Estimated by a model fitted to DFT

Crystal	Case	Method	Remark	Result
silicon	complex formed by a vanadium interstitial and germanium at a substitutional site	estimated hybrid DFT (HSE06)	shallow levels aren't counted	E(2+/+) - E_VBM 0.38 eV
h-BN	Be on B's site next to La on B's site	estimated HSE06	-	binding energy (positive if they attract) (Fermi level at the conduction band's bottom) -0.11 eV